Surrogate-model predictions

B₂₇-TiB(001) with a cubic TaN(100) overlayer; surrogate r²SCAN+rVV10; ideal work of separation (W_sep) 5.5 J/m²
I-42d AgInSe2(101) on Fm-3m CaTe(100); surrogate r²SCAN+rVV10; ideal work of separation (W_sep) 0.38 J/m²